Q: What does ML-r2SCAN with HSE06 band edges give for the point defect O_i in Ca3In2Ge3O12 garnet (at the chemical potential limit most favorable to the defect) (remark: further charges may be stable)?
A: The formation energy for EF in the middle of the band gap is 2.89 eV.

Q: What does ML-r2SCAN with HSE06 band edges give for the point defect Na_i in HgZrN2 (R-3m) (at the chemical potential limit most favorable to the defect) (remark: further charges may be stable)?
A: The formation energy for EF in the middle of the band gap is 1.91 eV.

Q: What does ML-r2SCAN with HSE06 band edges give for O vacancy in C24H40O2 (P-1) (in the growth that favours it most) (remark: further charges may be stable)?
A: The formation energy for EF in the middle of the band gap is 1.16 eV.

Q: What does ML-r2SCAN+rVV10 with HSE06 band edges give for In on Sb's site in InSb (P63mc) (in the growth that favours it most) (remark: further charges may be stable)?
A: The formation energy for EF in the middle of the band gap is 1.32 eV.